# A fitted model's guesses (not first-principles results)

ML-r2SCAN+U predicts that monoclinic MoRb₃F₇ (#8) has a Debye temperature of 212 K.
ML-r2SCAN+U gives tetragonal RuNiLaBaO₆ (#82) a Debye temperature of 443 K.
ML-DFT (r2SCAN) predicts that tetragonal Ir₃NiSc₂Zr₂ (#121) has a Debye temperature of 278 K.
ML-r2SCAN+rVV10 gives monoclinic GaIn₂Sb₃Te₄Se₈ (#12) a Debye temperature of 173 K.
ML-DFT (r2SCAN) predicts that orthorhombic Lu₂SrS₄ (#62) has a Debye temperature of 301 K.
ML-r2SCAN+rVV10 predicts that monoclinic chlorine dioxide (ClO₂) (#14) has a Debye temperature of 237 K.
ML-r2SCAN+rVV10 predicts that monoclinic Zr₂SbTe₄Mo₂ (#12) has a Debye temperature of 247 K.
ML-DFT (r2SCAN) predicts that NbTi4Cu (C2/m) has a Debye temperature of 373 K.
ML-r2SCAN+rVV10 gives orthorhombic GaTh₄Se₃ (#65) a Debye temperature of 234 K.
ML-DFT (r2SCAN) predicts that tetragonal Si₆NiIr (#139) has a Debye temperature of 452 K.
ML-DFT (r2SCAN) gives monoclinic scandium pyrogermanate (Sc₂Ge₂O₇) (#11) a Debye temperature of 533 K.
ML-r2SCAN+rVV10 predicts that tetragonal CoSrSi (#129) has a Debye temperature of 307 K.
ML-DFT (r2SCAN) predicts that orthorhombic Pt₃Ir₃Ti₂ (#47) has a Debye temperature of 419 K.
ML-DFT (r2SCAN) gives orthorhombic Zn₆BaSc₅ (#65) a Debye temperature of 321 K.
ML-DFT (r2SCAN) gives monoclinic InCu₂La₈ (#12) a Debye temperature of 157 K.
ML-DFT (r2SCAN) gives rhombohedral CuPdCa₆ (#148) a Debye temperature of 225 K.